Approximate values from a learned model for known or invented materials (not simulated directly).

compound, space group, method, visible light transmittance of a 10 nm film [%]
Sc12RhGe3, Pmmm, ML-r²SCAN, 31.1
Y8Sn5Bi, Cm, ML-r²SCAN, 30.2
ScIn2, Cmcm, ML-r²SCAN, 19.7
Y4ZrAs5, I4/mmm, ML-r2SCAN+rVV10, 37.2